Approximate values from a learned model for known or invented materials (not calculations)

formula & space group & system & functional & remark & result \\
\hline
TiLiNaOx glass (Ti:Li:Na = 75:14:11) & - & - & ML-r2SCAN+rVV10 & a learned potential made the glass & density 3.68 g/cm³ \\
Tb2S3 & Pnma & interstitial Mg, in the growth that favours it most & ML-r2SCAN with HSE06 band edges & further charges may be stable & formation energy with Fermi level in mid gap -0.21 eV \\
BaCa5O6 & C2/m & - & ML-r2SCAN+D4 & - & shear modulus 62 GPa \\
Mn2Mo3W3O16 & P212121 & - & ML-r2SCAN+U & - & shear modulus 63 GPa \\
ordered LaIn0.75Ga0.25S & R-3c & - & ML-DFT (PBEsol) & - & bulk modulus 61 GPa \\
ordered Ba0.5Sr0.5La2S2F4 & P-1 & (122) surface & ML-r2SCAN meta-GGA & - & surface energy 0.58 J/m² \\
Cu6Zn6In & Immm & - & ML-r2SCAN meta-GGA & - & predicted band gap 0.00 eV \\
Be9TeS2O12F12 & P-1 & - & ML-DD-r2SCANH with spin-orbit coupling & - & predicted band gap 9.20 eV \\
AgCuHgSnSe4 & I-4 & - & ML-HSE06 hybrid DFT & - & predicted band gap 0.26 eV \\
InAs0.625P0.375–InAs0.9375Sb0.0625 heterointerface, coherently strained to (110)-oriented MgS0.5Te0.5 & - & - & ML-HSE06+SOC & this method failed a lab check & hole barrier from the first layer into the second -0.27 eV \\
Tc3Mo on amorphous SiO2 & - & - & ML-r2SCAN meta-GGA & a learned potential made the glass; this method failed a lab check & effective work function 4.10 eV \\
SiBr3F & Pnma & - & ML-r2SCAN meta-GGA & - & static permittivity 4.01 \\